Q: What does ML-r2SCAN give for Ag2HfSe3 [P1, no. 1]?
A: The predicted lowest direct bandgap is 1.2 eV.

Q: What does ML-HSE06 give for Cs2SrCeSe4 [P2/m, no. 10]?
A: The predicted lowest direct bandgap is 1.8 eV.